Surrogate-model predictions

| formula | symmetry | case | method | remark | result |
|---|---|---|---|---|---|
| ferroelectric orthorhombic hafnium dioxide | - | complex formed by a Cu-on-Hf substitution and an Al-on-Hf substitution (Cu_Hf–Al_Hf) | estimated HSE06 | shallow levels aren't counted | (-/0) level relative to the valence band maximum 1.2 eV |
| tetragonal strontium titanium oxide | I4/mcm | complex formed by an interstitial H atom and a Hf-on-Sr substitution (Hᵢ–Hf_Sr) | surrogate HSE06 | shallow levels aren't counted | (+/3+) level relative to the valence band maximum 3.26 eV |
| 4H-silicon carbide | P6₃mc | complex formed by a Bi-on-Si substitution and an As-on-Si substitution (Bi_Si–As_Si) | estimated HSE06 | shallow levels aren't counted | (0/2+) level relative to the valence band maximum 1.99 eV |
| aluminum nitride | - | complex formed by the Al vacancy and a Fe-on-Al substitution (V_Al–Fe_Al) | ML-predicted HSE06 | shallow levels aren't counted | (0/+) level relative to the valence band maximum 0.93 eV |
| hafnon (hafnium orthosilicate) | - | complex formed by an interstitial Na atom and an Y-on-Si substitution (Naᵢ–Y_Si) | ML-HSE06 | shallow levels aren't counted | (2-/0) level relative to the valence band maximum 6.55 eV |
| theta-aluminium oxide | C2/m | complex formed by an Al self-interstitial and an As-on-Al substitution (Alᵢ–As_Al) | surrogate HSE06 | shallow levels aren't counted | (3+/5+) level relative to the valence band maximum 1.43 eV |
| silicon | - | complex formed by a substitutional Pd impurity and a substitutional Ag impurity (Pd_Si–Ag_Si) | surrogate HSE06 | shallow levels aren't counted | (-/0) level relative to the valence band maximum 0.62 eV |
| 2H-WSe2 | P63/mmc | Sn on W's site next to a vacancy of W | estimated HSE06 | shallow levels aren't counted | (3-/2-) level relative to the valence band maximum 1.27 eV |